Machine-learning estimates, not calculations

ML-estimated r2SCAN+rVV10 gives a film of hexagonal Ta₃AlC₂(0001) on bcc Ta(110) an ideal work of separation (W_sep) of 5.65 J m-2.